| Compound | Symmetry | Case | Theory | Remark | Result |
|---|---|---|---|---|---|
| amorphous Ta83Zr17 oxide | - | - | ML-r2SCAN+rVV10 | a learned potential made the glass | Young's modulus 97 GPa |
| ClCr3O12Zn5 | #173 | T = 300 K | ML-r2SCAN+U | - | isotopically pure lattice thermal conductivity 1.64 W/(m K) |